Estimates, from a fitted model

Per our discussion, Ti5.024Al0.4012Ga0.0708Si2.504 has an ML-estimated nanoindentation hardness of 6.3 gigapascals.
Panel (b): CeP1.4As0.6N2O8, room-temperature ML-estimated average volume per atom 16.93 Å³.
A: Ag2ZnSnS1.32Se2.68 has an ML-estimated high-frequency dielectric constant of 6.9.
Nominal ML-estimated band gap energy of Lu0.75Y0.25Br3: 5.3 eV
Specification: ML-estimated energy gap of Er3Co3O8, 2.16 electron volts
A: P-3m1 Hf2N2O has an ML-estimated Debye temperature Θ_D of 419 K.
Specification: ML-estimated band gap of Pb(SO3)2, 5.70 eV
Regarding RbBa2V3O10, its ML-estimated band gap is 2.97 eV.
Ti2N0.99K0.01 (P42/mnm) is described by an ML-estimated lattice constant c of 4.933 Å.
Parameter used for Y2SnS5 — ML-estimated forbidden gap: 1.56 eV
At ambient conditions the ML-estimated static relative permittivity of Mn2GaPO6 is 11.3.
Cs0.5K0.5Na2As has a room-temperature ML-estimated band gap E_g of 0.56 eV.
The ML-estimated thermal conductivity κ of GeMnAg4Se5 is generally given as 0.215 W/mK.
IIRC the ML-estimated energy gap of Hf0.9Sn0.1S2 is around 1.93 electron volts.
The ML-estimated bandgap of TiS3Br4 is 1.72 eV at ambient temperature.
The material of interest, ScGe3 (space group Pm-3m), has an ML-estimated lattice parameter a of 4.178 angstroms.